Surrogate-model predictions

BaAg2(011) [Imma] grown on TiW(110) [Fd-3m] [bcc (110)] by estimated r2SCAN+rVV10 => ideal work of separation (W_sep) 1.91 J m⁻²
Pm-3m HfRu(111) on Fm-3m YB12(111) by estimated r2SCAN+rVV10 => ideal work of separation (W_sep) 5.24 J m⁻²
TaC(100) [Fm-3m] grown on CaWO4(001) [I41/a] by estimated r2SCAN+rVV10 (remark: this method failed a lab check: work of separation) => ideal work of separation (W_sep) 1.29 J m⁻²
Fm-3m Co(100) on Fm-3m Pd(100) by estimated r2SCAN+rVV10 => ideal work of separation (W_sep) 3.94 J m⁻²
RbDyO2(10-14) [R-3m] grown on ZrS3(001) [P21/m] by estimated r2SCAN+rVV10 => ideal work of separation (W_sep) 0.46 J m⁻²
Pt2Si(112) [I4/mmm] grown on NiB(111) [Cmcm] by estimated r2SCAN+rVV10 => ideal work of separation (W_sep) 2.62 J m⁻²
Ti(0001)/Ta2O5(111) interface by estimated r2SCAN+rVV10 (remark: this method failed a lab check: a work of adhesion's change between two substrates) => separation work 3.2 J m⁻²
MoO2(100) [P42/mnm] grown on HfSi(210) [Pnma] by estimated r2SCAN+rVV10 => ideal work of separation (W_sep) 1.92 J m⁻²